Machine-learning estimates, not calculations

formula, method, work of interfacial separation [J m-2]
P42/mnm MgF2(110) on P-4m2 HgCdTe2(100) [zincblende (110)], surrogate r²SCAN+rVV10, 0.52